formula, symmetry, theory, electron effective mass [m_e]
hexagonal Na1 O3 Rb1 Zr1, P6_3/m, ML-r²SCAN, 0.56